crystal	symmetry	case	functional	ionisation energy [eV]
ScAl4Sb5	Imm2	(010) surface, from the bulk band edges	ML-HSE06	5.09